Surrogate-model predictions

Pm-3m ErMg(111) on P-3c1 Mg4Nb2O9(0001)
functional: ML-predicted r2SCAN+rVV10
remark: this method failed a lab check: work of separation
work of separation: 2.27 J/m²

MgCu₂(100)/TaTe₂(20-1)
functional: ML-predicted r2SCAN+rVV10
work of separation: 1.2 J/m²

rhombohedral LaAlO₃(11-20)/BP(110)
functional: ML-predicted r2SCAN+rVV10
work of separation: 2.05 J/m²

YZn(111)/HfSe₂(0001)
functional: ML-predicted r2SCAN+rVV10
remark: this method failed a lab check: work of separation
work of separation: 1.53 J/m²

Ba₂NF(01-12)/Nd₂O₃(0001)
functional: ML-predicted r2SCAN+rVV10
work of separation: 0.4 J/m²

Ca(001)/wurtzite-type GaN(11−20)
functional: ML-predicted r2SCAN+rVV10
remark: this method failed its lab check
work of separation: 1.98 J/m²

Ca(111)/scheelite-type PbWO₄(001)
functional: ML-predicted r2SCAN+rVV10
remark: this method failed a lab check: a work of adhesion's change between two substrates
work of separation: 1.48 J/m²

Co₂MnSi(110)/SrIn₂P₂(0001)
functional: ML-predicted r2SCAN+rVV10
remark: this method failed a lab check: work of separation
work of separation: 2.21 J/m²

P4/mmm MnGa(001) on Amm2 BaTiO3(100)
functional: ML-predicted r2SCAN+rVV10
remark: this method failed a lab check: work of separation
work of separation: 2.59 J/m²

HfB₂(11-20)/AlN(11-20)
functional: ML-predicted r2SCAN+rVV10
remark: this method failed a lab check: work of separation
work of separation: 2.48 J/m²

I41/amd Mo2N(001) on Im-3m Nb(100)
functional: ML-predicted r2SCAN+rVV10
work of separation: 3.94 J/m²

Hf₅Ge₃(10-10)/ScB₂(0001)
functional: ML-predicted r2SCAN+rVV10
work of separation: 5.59 J/m²

Fm-3m KF(100) on F-43m ScPtSb(110)
functional: ML-predicted r2SCAN+rVV10
work of separation: 0.61 J/m²

CoAl(110) on IrSi(011) (MnP structure)
functional: ML-predicted r2SCAN+rVV10
remark: this method has passed no lab check, and failed one on pairs that react
work of separation: 3.43 J/m²

Cu(111)/SiO₂(100) (rutile type)
functional: ML-predicted r2SCAN+rVV10
remark: this method failed a lab check: a work of adhesion's change between two substrates
work of separation: 0.41 J/m²

PtTe(0001)/NiGe(101)
functional: ML-predicted r2SCAN+rVV10
work of separation: 1.43 J/m²

BaZnO₂(01-12)/MgMoN₂(10-12)
functional: ML-predicted r2SCAN+rVV10
work of separation: 1.58 J/m²

Fe₃Al(100)/AlSb(110)
functional: ML-predicted r2SCAN+rVV10
remark: this method failed a lab check: work of separation
work of separation: 2.04 J/m²

ZrSiS(001)/Si₂CN₄(100)
functional: ML-predicted r2SCAN+rVV10
remark: this method failed a lab check: work of separation
work of separation: 0.48 J/m²

I41md TaAs(103) on Ibam Ba2ZnSb2(110)
functional: ML-predicted r2SCAN+rVV10
remark: this method failed a lab check: work of separation
work of separation: 0.85 J/m²

ScF₃(110)/SrTiO₃(110)
functional: ML-predicted r2SCAN+rVV10
work of separation: 2.3 J/m²

PdSe₂(001)/KTaO₃(100)
functional: ML-predicted r2SCAN+rVV10
work of separation: 0.36 J/m²

rhombohedral LaAlO₃(10-14)/YFeO₃(100)
functional: ML-predicted r2SCAN+rVV10
work of separation: 3.79 J/m²

Ti₅Si₃(10-10)/CaCl₂(010)
functional: ML-predicted r2SCAN+rVV10
remark: this method failed a lab check: work of separation
work of separation: 1.06 J/m²

HfW₂(110)/CrSi₂(10-10)
functional: ML-predicted r2SCAN+rVV10
remark: this method failed a lab check: work of separation
work of separation: 5.7 J/m²

MgRh₂O₄(100)/ZnIn₂Te₄(100)
functional: ML-predicted r2SCAN+rVV10
work of separation: 1.49 J/m²

CaTiO₃(010)/hexagonal MoS₂(0001)
functional: ML-predicted r2SCAN+rVV10
work of separation: 0.52 J/m²

P4/nmm BiOBr(001) on Cmme Pb2OClF(111)
functional: ML-predicted r2SCAN+rVV10
work of separation: 0.24 J/m²

NaInS₂(10-14)/PbZrO₃(100)
functional: ML-predicted r2SCAN+rVV10
work of separation: 0.7 J/m²

P-6m2 WC(10-11) on Cmcm InBr(110)
functional: ML-predicted r2SCAN+rVV10
remark: this method failed a lab check: work of separation
work of separation: 1.29 J/m²

SrSn(010)/Ag₃AsS₄(110)
functional: ML-predicted r2SCAN+rVV10
remark: this method failed a lab check: work of separation
work of separation: 1.23 J/m²

I4/mcm Hf2Si(101) on P-6m2 MoC(10-10)
functional: ML-predicted r2SCAN+rVV10
work of separation: 4.19 J/m²